ML estimates for possibly hypothetical materials:

formula, space group, case, theory, remark, result
zinc-blende AlSb(100)/cubic AgSbF6(100) heterostructure, -, -, ML-r²SCAN+rVV10 with HSE06 band edges, -, valence offset (film less substrate) 3.1 eV
amorphous B12Fe66P13Zr9, -, -, ML-DFT-r2SCAN, a learned potential made the glass, density 7.0 g/cm³
RuPdZnAl, F-43m, -, ML-DFT-r2SCAN, -, plasma frequency 5.6 eV
Ti4Fe6CoAl, P-3m1, -, ML-PBEsol + SOC, -, resistivity at 300 K 64 μΩ cm
fcc Au(110) on top of orthorhombic ScAlO3(100), -, -, ML-r²SCAN+rVV10 with HSE06 band edges, this method failed a lab check, electron barrier 3.1 eV
InAgV4O12, P21/c, -, ML-DFT-HSE06, -, electronic permittivity 4.2
NaCl(001)/Ni(111) interface, -, -, ML-r²SCAN+rVV10, this method failed a lab check, work of separation 0.5 J/m²
1L-BiOBr supported on HfTe2, -, -, ML-r²SCAN+rVV10, -, unrelaxed work of separation 0.2 J/m²
TiS2, R-3m, Al-on-Ti substitution, ML-r²SCAN+rVV10 with HSE06 band edges, further charges may be stable, transition level above valence band (0/-1) 0.0 eV
Zn3BeS4, P-43m, "Zn vacancy, in the growth that favours it most", ML-r²SCAN+rVV10 with HSE06 band edges, further charges may be stable, formation energy with Fermi level in mid gap 0.6 eV
trigonal Ti3O(10-11)/tetragonal TeO2(100) stack, -, -, ML-r²SCAN+rVV10, this method failed a lab check, work of separation 5.9 J/m²
Ca5Ag3 on Si(001), -, -, ML-r²SCAN with HSE06 band edges, this method failed a lab check, electron barrier 0.2 eV